Output of a DFT surrogate for possibly hypothetical materials:

We ran ML-HSE06 on monoclinic SrCa2Cd3Te6 (C2/m, no. 12) and found that its predicted least direct gap is 1.93 eV.
When cubic MgPd2Pb (Fm-3m, no. 225) is calculated with ML-r2SCAN, the volume is 17.7 Å³/atom.